Estimates, from a fitted model

For each compound: ML-estimated energy gap [eV]; ML-estimated melting point [K]
RbGeAs: 0.84 920
CrAs9C3N12Cl24: 2.74 349
Rb0.02K1.98SnAs2S6: 1.90 786
Na1.8K0.2O: 3.43 1176
Lu2GeO4.99Zn0.01: 5.50 2166
BaMgSO: 4.15 1724
lutetium(III) bromide: 5.25 1227
BaAl2GeS6: 3.53 1323
KBi(SO4)2: 4.07 980
Ba0.2Sr1.8ZnWO6: 3.65 1908
AgZrS2: 1.49 1504
P2/c Zn0.7Mg0.3WO4: 3.90 1493
P0.99Sb0.01: 0.37 887
B2Ba1.92S5.2Sr0.08Zn0.2: 3.46 1211
I6K2NaY: 3.69 842
NaV2I3O13: 2.37 759
Cd0.2Al0.24In2.16Ag0.4Te4: 0.83 1014
Tl2In2SnS6: 2.08 945
Pr3Nb9CdS28: 0.96 1485
Cu6Ge6O24H9Li3: 3.45 1061
Cu0.0098Ag0.0002Bi2Te2Se: 0.28 878
CsRhBr4: 1.77 722
NaZn4P3: 1.44 1237
Cu1.33Ag0.67ZnSnS4: 1.52 1210
Sn0.68Ge0.32ZrSe3: 1.02 1255
Bi12SnSe12O8: 0.80 1018
Pnma Ba2HgSe3: 1.95 1374
Ba3La0.3Nd0.7Nb3O12: 4.11 1795
Zn0.2Mg0.8SiP2: 2.19 1580
Pc CdGa4S7: 3.40 1371
Rb4Li9(SbS3)4: 2.72 889
Cd0.97Hg0.03S: 2.30 1626